Machine-learning estimates, not calculations

{"formula": "Al(111) [Fm-3m] grown on CsHgF3(100) [Pm-3m]", "xc": "surrogate r2SCAN+rVV10", "remark": "this method failed a lab check: work of separation", "separation work [J m-2]": 2.7}
{"formula": "Pd(110) [Fm-3m] grown on Fe2B(101) [I4/mcm]", "xc": "surrogate r2SCAN+rVV10", "separation work [J m-2]": 3.71}
{"formula": "Cr(100) [Im-3m] grown on Bi2O2Se(101) [I4/mmm]", "xc": "surrogate r2SCAN+rVV10", "remark": "this method failed a lab check: work of separation", "separation work [J m-2]": 2.29}
{"formula": "Ru7B3(0001) [P63mc] grown on RbLuSe2(0001) [R-3m]", "xc": "surrogate r2SCAN+rVV10", "remark": "this method failed a lab check: work of separation", "separation work [J m-2]": 0.62}
{"formula": "P6/mmm YSi2(10-10) on Pm-3m RbGeI3(110)", "xc": "surrogate r2SCAN+rVV10", "remark": "this method failed a lab check: work of separation", "separation work [J m-2]": 0.27}
{"formula": "Ag3Sn(001) [Pmmn] grown on CuAl(10-1) [C2/m]", "xc": "surrogate r2SCAN+rVV10", "separation work [J m-2]": 1.91}
{"formula": "P-3m1 TiTe2(0001) on Fddd RuAl2(111)", "xc": "surrogate r2SCAN+rVV10", "remark": "this method failed a lab check: work of separation", "separation work [J m-2]": 0.92}
{"formula": "ZrGe(010) [Pnma] grown on MgCN2(11-20) [R-3m]", "xc": "surrogate r2SCAN+rVV10", "remark": "this method failed a lab check: work of separation", "separation work [J m-2]": 1.19}